Machine-learning estimates, not calculations

Si2N2O (Cmc21), C on N's site next to interstitial vanadium (V, which isn't a vacancy) by ML-predicted DFT-HSE06 (remark: shallow levels aren't counted) → (0/−1) thermodynamic transition level above the valence band edge 5.45 eV
alpha-aluminum oxide, complex of Si replacing O and Br replacing O by ML-predicted DFT-HSE06 (remark: shallow levels aren't counted) → (+7/+5) thermodynamic transition level above the valence band edge 1.06 eV
4H-SiC (P63mc), B on C's site next to interstitial F by ML-DFT-HSE06 (remark: shallow levels aren't counted) → (0/−2) thermodynamic transition level above the valence band edge 2.07 eV
rutile stannic oxide (P42/mnm, No. 136), complex of Ga replacing Sn and Ba replacing Sn by surrogate DFT-HSE06 (remark: shallow levels aren't counted) → (0/−1) thermodynamic transition level above the valence band edge 1.04 eV
BN (F-43m), Na on B's site next to interstitial Li by ML-DFT-HSE06 (remark: shallow levels aren't counted) → (+1/0) thermodynamic transition level above the valence band edge 0.72 eV
zinc-blende GaP (F-43m), In on Ga's site next to a vacancy of P by ML-estimated DFT-HSE06 (remark: shallow levels aren't counted) → (−1/−2) thermodynamic transition level above the valence band edge 2.01 eV
m-hafnia, complex of Sc replacing Hf and Li replacing Hf by estimated DFT-HSE06 (remark: shallow levels aren't counted) → (−2/−4) thermodynamic transition level above the valence band edge 2.08 eV
wurtzite GaN (P63mc), In on Ga's site next to Nb on Ga's site by surrogate DFT-HSE06 (remark: shallow levels aren't counted) → (+2/+1) thermodynamic transition level above the valence band edge 2.09 eV
ordered Hf0.5Zr0.5O2 (Pc, No. 7), complex of C replacing O and Ag replacing Zr, ordered alloy structure by ML-DFT-HSE06 (remark: shallow levels aren't counted) → (+1/−1) thermodynamic transition level above the valence band edge 3.6 eV
periclase (magnesia), complex of P replacing Mg and Ni replacing Mg by ML-estimated DFT-HSE06 (remark: shallow levels aren't counted) → (+4/+3) thermodynamic transition level above the valence band edge 0.16 eV
diamond (carbon), complex of a F interstitial defect and a Cl substitutional by surrogate DFT-HSE06 (remark: shallow levels aren't counted) → (0/−1) thermodynamic transition level above the valence band edge 4.59 eV
tetragonal STO (I4/mcm, No. 140), complex of Ag replacing Ti and Ag replacing Ti by estimated DFT-HSE06 (remark: shallow levels aren't counted) → (−2/−3) thermodynamic transition level above the valence band edge 1.41 eV
zinc-blende cadmium telluride (F-43m, No. 216), complex of Mo replacing Cd and In replacing Cd by estimated DFT-HSE06 (remark: shallow levels aren't counted) → (+2/+1) thermodynamic transition level above the valence band edge 0.49 eV
diamond cubic silicon (Fd-3m, No. 227), complex of a Mn interstitial defect and a Cu interstitial defect by ML-DFT-HSE06 (remark: shallow levels aren't counted) → (+2/+1) thermodynamic transition level above the valence band edge 0.52 eV
zinc-blende GaAs (F-43m), O on As's site next to interstitial Na by ML-predicted DFT-HSE06 (remark: shallow levels aren't counted) → (+2/0) thermodynamic transition level above the valence band edge 0.46 eV
wurtzite AlN (P63mc), vacancy of N next to interstitial Cl by ML-estimated DFT-HSE06 (remark: shallow levels aren't counted) → (+2/+1) thermodynamic transition level above the valence band edge 2.2 eV
CuAu-I ordered In0.5Ga0.5As (P-4m2, No. 115), complex of W replacing Ga and Al replacing In, ordered alloy structure by estimated DFT-HSE06 (remark: shallow levels aren't counted) → (+2/+1) thermodynamic transition level above the valence band edge 0.22 eV
hexagonal La2O3 (P-3m1), Li on La's site next to N on O's site by ML-predicted DFT-HSE06 (remark: shallow levels aren't counted) → (+3/+2) thermodynamic transition level above the valence band edge 1.67 eV
bixbyite indium(III) oxide, complex of a Be interstitial defect and N replacing O by surrogate DFT-HSE06 (remark: shallow levels aren't counted) → (+4/+3) thermodynamic transition level above the valence band edge 0.75 eV
beta-silicon nitride, complex of In replacing Si and C replacing N by ML-DFT-HSE06 (remark: shallow levels aren't counted) → (+2/+1) thermodynamic transition level above the valence band edge 0.34 eV
zinc-blende indium(III) phosphide, complex of a P vacancy and Ga replacing P by ML-DFT-HSE06 (remark: shallow levels aren't counted) → (0/−1) thermodynamic transition level above the valence band edge 0.91 eV
wurtzite zinc(II) oxide (P63mc, No. 186), complex of Nb replacing Zn and Al replacing Zn by estimated DFT-HSE06 (remark: shallow levels aren't counted) → (+4/+3) thermodynamic transition level above the valence band edge 1.16 eV
monoclinic ZrO2 (P21/c), Ta on Zr's site next to interstitial Cu by estimated DFT-HSE06 (remark: shallow levels aren't counted) → (+3/+2) thermodynamic transition level above the valence band edge 2.11 eV
beta-gallium(III) oxide (C2/m, No. 12), complex of a Na interstitial defect and a H interstitial defect by estimated DFT-HSE06 (remark: shallow levels aren't counted) → (+2/0) thermodynamic transition level above the valence band edge 4.07 eV
IGZO (P2/m, No. 10), complex of Ta replacing Zn and Al replacing Ga, ordered alloy structure by ML-DFT-HSE06 (remark: shallow levels aren't counted) → (+3/+2) thermodynamic transition level above the valence band edge 2.4 eV
2H-WS2 (P63/mmc), In on W's site next to Re on W's site by ML-DFT-HSE06 (remark: shallow levels aren't counted) → (0/−1) thermodynamic transition level above the valence band edge 0.05 eV
cuprite (copper(I) oxide), complex of a Cl interstitial defect and C replacing Cu by ML-estimated DFT-HSE06 (remark: shallow levels aren't counted) → (+1/0) thermodynamic transition level above the valence band edge 0.48 eV
alpha-quartz germania (P3121, No. 152), complex of Y replacing Ge and C replacing O by ML-predicted DFT-HSE06 (remark: shallow levels aren't counted) → (+4/+3) thermodynamic transition level above the valence band edge 0.65 eV
rhombohedral LAO (R-3c, No. 167), complex of a Co interstitial defect and Zn replacing Al by ML-predicted DFT-HSE06 (remark: shallow levels aren't counted) → (0/−1) thermodynamic transition level above the valence band edge 4.5 eV
2H-molybdenum disulphide (P63/mmc, No. 194), complex of an O interstitial defect and Ga replacing Mo by surrogate DFT-HSE06 (remark: shallow levels aren't counted) → (−2/−3) thermodynamic transition level above the valence band edge 1.22 eV
cubic boron arsenide, complex of an As self-interstitial and Nb replacing B by ML-DFT-HSE06 (remark: shallow levels aren't counted) → (+1/0) thermodynamic transition level above the valence band edge 1.1 eV